Machine-learning estimates, not calculations

## Al (111) deposited on Nb₂C (0001) (anti-CdI2 structure)
ML-predicted r2SCAN+rVV10 results
remark: this method has passed no lab check, and failed one on pairs that react
interface separation energy: 3.94 J m⁻²

## Fd-3m LiGa(110) on P213 PdGa(110)
ML-predicted r2SCAN+rVV10 results
work of separation per unit area: 2.14 J m⁻²

## P63/mmc Ti(10-10) on Pmc21 AlInN2(100) [wurtzite (11-20)]
ML-predicted r2SCAN+rVV10 results
remark: this method failed a lab check: work of separation
work of separation per unit area: 4.13 J m⁻²

## Al (110) grown on ZrGe (110)
ML-predicted r2SCAN+rVV10 results
work of separation per unit area: 2.13 J m⁻²

## MoC (101̄0) grown on Re (101̄0)
ML-predicted r2SCAN+rVV10 results
work of separation per unit area: 5.65 J m⁻²

## Ag (100) grown on LaPd₃ (111)
ML-predicted r2SCAN+rVV10 results
work of separation per unit area: 2.2 J m⁻²

## Sn (100) deposited on Y-terminated YB₂ (0001) (aluminium diboride structure)
ML-predicted r2SCAN+rVV10 results
remark: this method has passed no lab check, and failed one on pairs that react
interface separation energy: 2.32 J m⁻²

## R-3m MoB2(10-11) on Cmcm Fe3Al2Si4(021)
ML-predicted r2SCAN+rVV10 results
work of separation per unit area: 4.4 J m⁻²